Every entry in this file is a machine-learned estimate of what the listed functional would return, not a calculated or measured result. Some random noise has been added.

Turning to an interface between Pt$_{2}$Si and Si(111) containing Sn at a site normally held by Si (remark: an idealized interface), the ML-predicted r²SCAN energy of segregation (dopant at the optimal interface site minus dopant in the semiconductor) amounts to -0.1 eV.
The film-substrate work of separation (including relaxation, with the impurity remaining on the surface where it is more stable) that ML-predicted r²SCAN+rVV10 assigns to Rh(001) bonded to La$_{2}$SiO$_{5}$($\bar{1}$01) (X1 oxyorthosilicate structure) with 7.6 Ti atoms per square nanometre in between (remark: this method failed a lab check: a work of adhesion's change between two substrates) is about 1.8 J/m2.
For reference, the ML-predicted HSE binding energy of the complex (neutral defects, energy cost of separating the pair) for a pair made of a H interstitial and a H interstitial ($\mathrm{H_{i}}$–$\mathrm{H_{i}}$) in zinc-blende SiGe (modeled as an ordered alloy) is 2.5 eV.
The short answer is that the ML-predicted HSE pair binding energy for neutral pair from neutral constituents (energy cost of separating the pair) for Sr on Al's site next to Te on O's site in α-Al2O3 (R-3c) is 1.58 eV.
Turning to a nearest-neighbor Cu$_\text{Ge}$–Ga$_\text{Ge}$ pair in Ge (germanium), the ML-predicted HSE pairing energy for neutral pair from neutral constituents (positive means attraction) amounts to about 0.3 eV.
